{"formula": "Cu5Mn2As4O18H2", "sg": "P2, monoclinic", "xc": "ML-DFT-HSE06", "estimated energy band gap [eV]": 2.86}
{"formula": "β-Al0.5In0.25Ga1.25O3/β-In0.5Al1.5O3 heterojunction (substrate: β-AlGaO3(−201))", "xc": "an ML model of a dielectric-dependent hybrid with spin–orbit coupling", "remark": "this method failed a lab check", "E_v(first layer) - E_v(second layer) [eV]": 0.19}
{"formula": "Ag2Co2Ti2Sm2O11", "sg": "P-1, triclinic", "xc": "ML-r²SCAN+U+rVV10", "compression modulus [GPa]": 177}
{"formula": "GaPdTh", "sg": "Pnma, orthorhombic", "xc": "ML-DFT-r2SCAN", "electron-phonon resistivity at 300 K [μΩ-cm]": 71}
{"formula": "AlGd3O6", "sg": "R-3, rhombohedral", "case": "Sn_Gd defect, at the defect's most favorable μ limit", "xc": "ML-r²SCAN with HSE06 band edges", "remark": "further charges may be stable", "defect formation enthalpy with the Fermi energy at midgap [eV]": 0.85}
{"formula": "MgNi3Se4", "sg": "P-3m1, trigonal", "xc": "ML-DFT-r2SCAN", "compression modulus [GPa]": 84}
{"formula": "NbFeSb(110)/Nb2O5(100) interface", "xc": "ML-r²SCAN+rVV10 with HSE06 band edges", "E_v(film) - E_v(substrate) [eV]": 3.08}
{"formula": "TiInAg3Se4", "sg": "P-43m, cubic", "xc": "ML-r²SCAN+rVV10", "formation energy from the elements [eV atom⁻¹]": -0.47}
{"formula": "CuSe2(010) deposited on KZnF3(100)", "xc": "ML-r²SCAN+rVV10 with HSE06 band edges", "remark": "this method failed a lab check", "Schottky barrier height for electrons [eV]": 4.02}
{"formula": "CuLi2PSe4", "sg": "I-4, tetragonal", "xc": "ML-r²SCANh", "remark": "without LO-TO splitting", "highest Γ-point phonon frequency [cm-1]": 426}
{"formula": "BNbO4", "sg": "C2221", "case": "(110) surface", "xc": "an ML model of the study of adsorption in HSE06 (starting from r²SCAN's structures)", "HSE06-calculated hydrogen adsorption energy ΔE_H [eV]": 0.42}
{"formula": "AlPSeS3(110) surface", "sg": "P1, triclinic", "case": "from the bulk band edges", "xc": "ML-DFT-r2SCAN", "ionization energy [eV]": 6.80}
{"formula": "amorphous Si0.69B0.31O1.3N0.37", "xc": "ML-DFT-r2SCAN", "remark": "a learned potential made the glass", "ε_s": 4.34}
{"formula": "amorphous As52Sb18Se30", "xc": "ML-r²SCAN+rVV10", "remark": "a learned potential made the glass", "modulus of elasticity in tension [GPa]": 22.5}
{"formula": "Ca8I7Br", "sg": "R-3m", "xc": "ML-HSEsol", "estimated energy band gap [eV]": 0.00}
{"formula": "amorphous (ZrO2)0.789(MgO)0.126(Al2O3)0.053(SiO2)0.032", "xc": "ML-r²SCAN+rVV10", "remark": "a learned potential made the glass", "formation energy [eV atom⁻¹]": -3.54}
{"formula": "Ru15Cu5Al28Sc4", "sg": "P4/nmm, tetragonal", "xc": "ML-DFT-r2SCAN", "estimated energy band gap [eV]": 0.00}
{"formula": "Mg2SiS4", "sg": "Pnma, orthorhombic", "case": "Ni_Mg defect, at the defect's most favorable μ limit", "xc": "ML-r²SCAN with HSE06 band edges", "remark": "further charges may be stable", "defect formation enthalpy with the Fermi energy at midgap [eV]": 0.09}
{"formula": "CaFe3Si2Pt5Rh12", "sg": "I4/mmm, tetragonal", "xc": "ML-DFT-r2SCAN", "formation energy from the elements [eV atom⁻¹]": -0.37}
{"formula": "La3Mg2Pd3In", "sg": "Amm2", "xc": "ML-DFT-r2SCAN", "plasma frequency [eV]": 3.08}
{"formula": "RaLaMgRuO6", "sg": "I-4", "case": "at 300 K", "xc": "ML-DFT-r2SCAN", "isotopically pure lattice thermal conductivity [W m-1 K-1]": 2.97}
{"formula": "Na4BiSc3S8", "sg": "R-3m", "xc": "ML-DFT-r2SCAN", "remark": "without LO-TO splitting", "highest Γ-point phonon frequency [cm-1]": 331}
{"formula": "a-Ti0.5Sn0.5O1.71N0.19/4H-SiC interface", "xc": "ML-r²SCAN with hybrid band edges", "remark": "a learned potential made the glass; this method failed a lab check", "E_c(insulator) - E_c(semiconductor) [eV]": -0.69}
{"formula": "Ba3Bi9TeRhAu6", "sg": "P31m", "xc": "ML-PBEsol with spin–orbit coupling", "electron-phonon resistivity at 300 K [μΩ-cm]": 88}